orthorhombic lithium indium hafnium sulfide LiInHfS4 [Imma] / ML-G0W0 with spin-orbit coupling / predicted VBM–CBM gap 2.18 eV
rhombohedral Cu9 P2 S26 Ta3 [R-3m] / ML-HSE06 / predicted VBM–CBM gap 1.08 eV